Crystal	Symmetry	Method	Elastic constant (C12) [GPa]
Eu5Al3	I4/mcm	ML-r2SCAN	22
monoclinic Au$_6$Zn$_5$Al	C2/m	ML-r2SCAN	127
La2Ni3P4	P-4m2	ML-r2SCAN	65
cubic ZrTi$_2$Nb	F$\bar{4}$3m	ML-r2SCAN	96
rhombohedral WP$_2$Mn$_8$	R3c	ML-r2SCAN	45
Cu4Ca	I4/m	ML-r2SCAN	62
monoclinic Cd$_3$MgTe$_4$	C2	ML-r2SCAN+rVV10 and r2SCAN	34
tetragonal Gd$_5$Se$_2$S$_3$	I4/mmm	ML-r2SCAN	46
tetragonal Sc$_4$CaCu	P4/mmm	ML-r2SCAN	14
monoclinic Tb$_6$C$_2$SbS$_3$	C2/m	ML-r2SCAN	43
tetragonal PdZnV	I4mm	ML-r2SCAN	89
monoclinic Ge$_5$TeSe$_2$S$_2$	C2	ML-r2SCAN+rVV10	18
monoclinic Sm$_2$ZnGa$_4$SeS$_9$	C2	ML-r2SCAN	40
TeSi5	Cc	ML-r2SCAN+rVV10	31
orthorhombic Zn$_2$SbAs	Pca2$_1$	ML-r2SCAN+rVV10	44
RbAlO2	R-3m	ML-r2SCAN	66